The numbers that follow are not calculations or measurements: all are machine-learned estimates of what the specified method would give. Some random noise has been added.

The estimated r2SCAN functional places the interface segregation energy (referenced to the dopant inside the semiconductor, negative if the best interface site attracts it) for interstitial F at the buried interface of amorphous Ti0.8Si0.2O2-covered SiGe(001) (remark: an idealized interface; a learned potential made the glass) at -1.41 eV.
Estimated r2SCAN interfacial segregation energy (energy at the preferred interface site, taking the semiconductor interior as zero) for C on a host lattice site at the interface of Si(001) with an overlayer of amorphous Mg0.8Al0.2O1.1 (remark: an idealized interface; a learned potential made the glass): -1.6 eV.
The entry for In occupying one Si site sitting between the ScGe (CrB type) film and the Si(110) surface (remark: an idealized interface) records the estimated r2SCAN interface segregation energy (lowest-energy interface site minus semiconductor bulk site) as -1.2 eV.
With exchange and correlation described by estimated r2SCAN, the segregation energy (energy change on moving the dopant from inside the semiconductor to its most stable interface site) for Hf2Ga3 on Si(110) with the Mg-on-Si substitution at the interface (remark: an idealized interface) is -3.4 eV.
Q: What is the estimated r2SCAN dopant segregation energy for Pt at an interstitial site at the Si(001) face beneath a layer of amorphous In0.8Nb0.2O1.7 (remark: an idealized interface; a learned potential made the glass)? A: -1.13 eV.
Within the estimated r2SCAN approximation, the segregation energy (negative when the best interface site is more stable than a site inside the semiconductor) for Be on the Ge sublattice at the buried interface of amorphous Al0.8Y0.2O1.5-covered Ge(001) (remark: an idealized interface; a learned potential made the glass) takes the value -2.5 eV.
According to estimated r2SCAN, the energy of segregation (dopant at the optimal interface site minus dopant in the semiconductor) for an interstitial S atom sitting between the LaRh3 film and the Si(111) surface (remark: an idealized interface) equals about -2.1 eV.
